Machine-learning estimates, not calculations

Task: estimate the surrogate r2SCAN+rVV10 result for Mo(110) on CaF2(110) (fluorite structure) (remark: this method failed a lab check: a work of adhesion's change between two substrates).
Answer: work of separation 0.66 J/m²

Q: What does surrogate r2SCAN+rVV10 give for cubic SrMg(110) grown on L12 Ni3Si(111)?
A: The work of separation is 2.37 J/m².

Q: What does surrogate r2SCAN+rVV10 give for Pm-3m SrTl(111) on Fm-3m Au(110)?
A: The work of separation is 2.49 J/m².

Q: What does surrogate r2SCAN+rVV10 give for ζ-Fe2N-type V2C(010) grown on orthorhombic Ca2Si(100) (remark: this method failed a lab check: work of separation)?
A: The work of separation is 1.91 J/m².

Task: estimate the surrogate r2SCAN+rVV10 result for tetragonal NiSi3P4(100) grown on orthorhombic TlF(100).
Answer: work of separation 0.28 J/m²

Task: estimate the surrogate r2SCAN+rVV10 result for fcc Cu(100) grown on triclinic HfZrO4(001) [baddeleyite (001)] (remark: this method failed a lab check: work of separation).
Answer: work of separation 1.38 J/m²

Q: What does surrogate r2SCAN+rVV10 give for orthorhombic SrSi6N8(010) grown on orthorhombic Ca2Si(001)?
A: The work of separation is 1.88 J/m².

Q: What does surrogate r2SCAN+rVV10 give for tetragonal SrS2(112) grown on tetragonal Bi2O2Se(103)?
A: The work of separation is 0.82 J/m².